These calculated values have been blurred a little, so none is exact

With approximate HSE, we obtain for a complex of a substitutional nitrogen impurity at the oxygen site and a substitutional magnesium impurity at the hafnium site in monoclinic hafnium(IV) oxide [P2₁/c] (remark: the host may rearrange around Mg_Hf–N_O(+5); Mg_Hf–N_O(+5) may not be converged; the host may rearrange around Mg_Hf(+1)) an E_bind for Mg_Hf[+1] + N_O[+4] -> (Mg_Hf-N_O)[+5] (isolated defects minus complex) of 2.05 eV.